glassy SnO2–Ga2O3–In2O3 (64.9 mol% SnO2, 23.6 mol% Ga2O3, 11.5 mol% In2O3) was studied in ML-r²SCAN+rVV10 (remark: a learned potential made the glass), where its Young's modulus (Y) equals 126 GPa.
Mg4CoNiAu8 in P4/mmm was studied in ML-DFT (PBEsol), where its electron-phonon resistivity at 300 K equals 12 μΩ-cm.
Within ML-r²SCAN+rVV10, tetragonal cesium tin telluride CsSnTe2 in I-42m is found to have a ΔEf of -0.7 eV/atom.
Within ML-DFT (r2SCAN), an isolated Zn solute atom in hexagonal Hf (hafnium) in P6_3/mmc is found to have a ΔH_sol (elemental solute reference) of 0.0 eV.